Predictions of a model fitted to DFT.

When amorphous 79Y2O3-21Al2O3 (mol%) is calculated with ML-r²SCAN+rVV10 (remark: a learned potential made the glass), the density is 4.80 g/cm³.